Machine-learning estimates, not calculations

Pm3̄m FeNi₃(100) on a R3̄m UO₂F₂(0001) substrate by estimated r²SCAN+rVV10 (remark: this method failed a lab check: work of separation) -> work of separation 1.3 J/m²